Estimated by a model fitted to DFT

surrogate r2SCAN+rVV10 predicts that a film of orthorhombic AuSn4 (010) on cubic CaTe (100) (remark: this method failed a lab check: work of separation) has a work per unit area to separate the interface into two free surfaces of 0.6 J/m².
surrogate r2SCAN+rVV10 predicts that a film of monoclinic TiS3 (10-1) on cubic PbTe (100) has a work per unit area to separate the interface into two free surfaces of 0.37 J/m².
surrogate r2SCAN+rVV10 predicts that I-4 Ni3P(100) on Fm-3m NaCl(100) (remark: this method failed a lab check: work of separation) has a work per unit area to separate the interface into two free surfaces of 0.61 J/m².
surrogate r2SCAN+rVV10 gives a film of cubic CoAl (110) on hexagonal Cr2AlC (0001) a work per unit area to separate the interface into two free surfaces of 4.97 J/m².
surrogate r2SCAN+rVV10 predicts that a film of δ-Ni2Si (100) on hexagonal Dy (10-10) has a work per unit area to separate the interface into two free surfaces of 3.68 J/m².
surrogate r2SCAN+rVV10 gives Ca(001) on Ti-ended Ti2SC(0001) (211 MAX structure) (remark: this method has passed no lab check, and failed one on pairs that react) a reversible work per unit area to separate the interface into two free surfaces of 1.88 J/m².
surrogate r2SCAN+rVV10 gives a film of cubic Ir (100) on A15 Cr3Si (110) a work per unit area to separate the interface into two free surfaces of 6.26 J/m².
surrogate r2SCAN+rVV10 gives P21/c Sr2B2O5(101) on P3221 SiO2(10-10) a work per unit area to separate the interface into two free surfaces of 0.93 J/m².
surrogate r2SCAN+rVV10 gives a film of trigonal Co2AlSi2 (0001) on rhombohedral RbLuS2 (0001) (remark: this method failed a lab check: work of separation) a work per unit area to separate the interface into two free surfaces of 0.49 J/m².
surrogate r2SCAN+rVV10 predicts that a film of hexagonal PdTe (0001) on cubic Fe (100) has a work per unit area to separate the interface into two free surfaces of 2.71 J/m².
surrogate r2SCAN+rVV10 gives a film of tetragonal TiGa3 (112) on cubic HfN (100) a work per unit area to separate the interface into two free surfaces of 2.14 J/m².
surrogate r2SCAN+rVV10 gives a film of cubic CeO2 (111) on cubic BeS (111)B a work per unit area to separate the interface into two free surfaces of 1.29 J/m².